Approximate values from a learned model for real and hypothetical materials.

Within ML-hybrid DFT (HSE06), a palladium-for-boron substitution (PdB) in orthorhombic CaGaO(BO3) (Ccc2, #37) (remark: further charges may be stable) is found to have a (1+/0) thermodynamic transition level above the valence band edge of 2.41 eV. Cd(0001) deposited on ZnO(11−20) was studied in ML-r2SCAN+rVV10 (remark: this method failed a lab check), where its ideal work of separation equals 0.85 J/m². the Ni3Sb/Ga2AsP(110) metal-semiconductor junction was studied in ML-r2SCAN with HSE06 band edges (remark: this method failed a lab check), where its n-type Schottky barrier equals 1.07 eV. Within ML-DFT (r2SCAN), trigonal Hf36AlSn18P17 (P-3m1, #164) is found to have a ΔEf of -0.84 eV per atom. Within ML-r2SCAN with HSE06 band edges, P on As's site in TaRuAs (F-43m) (remark: further charges may be stable) is found to have a (0/1-) thermodynamic transition level above the valence band edge of 1.50 eV. Within ML-DFT (r2SCAN), triclinic BiTiO4 (P-1, #2) (evaluated at temperature T = 300 K) is found to have an isotope-pure lattice thermal conductivity (LTC) of 2.53 W/m·K. A niobium-for-titanium substitution (NbTi) in monoclinic titanium pyroarsenate (C2/c, #15) (in the growth regime where the defect forms most readily) was studied in ML-r2SCAN with HSE06 band edges (remark: further charges may be stable), where its defect formation energy E^f for a mid-gap Fermi level equals 0.18 eV. Within ML-hybrid DFT (HSE06), N6H8CdO7 (C2/m) is found to have an estimated band-gap energy of 4.27 eV.